Estimated by a model fitted to DFT

{"compound": "alpha-quartz SiO2", "system": "native Si interstitial paired with a substitutional Lu impurity at the Si site (Si_i–Lu_Si)", "method": "ML-HSE06", "association energy for (Lu_Si–Si_i) (q = +2) formed from Lu_Si (q = 0) + Si_i (q = +2) (> 0 is attractive) [eV]": 1.93}
{"compound": "Ge", "space_group": "Fd-3m", "system": "migration of the Pd interstitial, diamond-cubic, q=+2", "method": "ML-predicted r2SCAN", "migration barrier [eV]": 0.46}
{"compound": "zinc-blende ZnS", "system": "substitutional Na impurity at the Zn site paired with a substitutional Ge impurity at the Zn site (Na_Zn–Ge_Zn)", "method": "surrogate HSE06", "remark": "shallow levels aren't counted", "(+/-) CTL below the CBM [eV]": 1.22}
{"compound": "β-Ga2O3", "space_group": "C2/m", "system": "Zn on Ga's site next to interstitial Na", "method": "estimated HSE06", "remark": "shallow levels aren't counted", "(2+/+) CTL above the VBM [eV]": 0.35}